Estimates for ideal, clean interfaces

K(110) in contact with Sn-terminated CaSnO3(010) (orthorhombic perovskite structure)
functional: ML-estimated r²SCAN+rVV10
remark: this method failed a lab check: a work of adhesion's change between two substrates
reversible work per unit area to separate the interface into two free surfaces: 1.3 J m-2

Na(110) in contact with SrF2(110) (fluorite structure)
functional: ML-estimated r²SCAN+rVV10
remark: this method failed a lab check: a work of adhesion's change between two substrates
reversible work per unit area to separate the interface into two free surfaces: 0.5 J m-2

Nb3Te(110)/SrIn2P2(0001) interface
functional: ML-estimated r²SCAN+rVV10
remark: this method failed a lab check: work of separation
work per unit area to separate the interface into two free surfaces: 3 J m-2

NiTe2(0001)/WC(10-10) interface
functional: ML-estimated r²SCAN+rVV10
work per unit area to separate the interface into two free surfaces: 1 J m-2

hexagonal CdS(11-20)/NaBr(110) interface
functional: ML-estimated r²SCAN+rVV10
work per unit area to separate the interface into two free surfaces: 0.3 J m-2

Ti3AlC2(0001)/PdTe2(0001) interface
functional: ML-estimated r²SCAN+rVV10
work per unit area to separate the interface into two free surfaces: 3.1 J m-2

CuS2(110)/SrSnO3(001) interface
functional: ML-estimated r²SCAN+rVV10
remark: this method failed a lab check: work of separation
work per unit area to separate the interface into two free surfaces: 1.3 J m-2

I4/mcm W2B(211) on Fm-3m Ir(100)
functional: ML-estimated r²SCAN+rVV10
work per unit area to separate the interface into two free surfaces: 6.1 J m-2

LaS(100)/BaPbO3(100) interface
functional: ML-estimated r²SCAN+rVV10
remark: this method failed a lab check: work of separation
work per unit area to separate the interface into two free surfaces: 3.9 J m-2

P6/mmm SrAg5(11-21) on P-421c Pd4S(100)
functional: ML-estimated r²SCAN+rVV10
work per unit area to separate the interface into two free surfaces: 2.8 J m-2

Sn(100)/Mg2NF(101) interface
functional: ML-estimated r²SCAN+rVV10
remark: this method failed a lab check: work of separation
work per unit area to separate the interface into two free surfaces: 0.7 J m-2

NiSi2(110)/trigonal Si3N4(10-10) interface
functional: ML-estimated r²SCAN+rVV10
remark: this method failed a lab check: work of separation
work per unit area to separate the interface into two free surfaces: 2.4 J m-2

LaPt2(111)/Ti2AlN(0001) interface
functional: ML-estimated r²SCAN+rVV10
work per unit area to separate the interface into two free surfaces: 3.4 J m-2

Pnma Ru4Si3(010) on P-3m1 Cs2PtC2(10-10)
functional: ML-estimated r²SCAN+rVV10
remark: this method failed a lab check: work of separation
work per unit area to separate the interface into two free surfaces: 0.8 J m-2

Nb(110) in contact with K-terminated KMgF3(001) (cubic perovskite structure)
functional: ML-estimated r²SCAN+rVV10
remark: this method failed a lab check: a work of adhesion's change between two substrates
reversible work per unit area to separate the interface into two free surfaces: 0.3 J m-2

Pd(100)/RbHoS2(10-14) interface
functional: ML-estimated r²SCAN+rVV10
remark: this method failed a lab check: work of separation
work per unit area to separate the interface into two free surfaces: 1.5 J m-2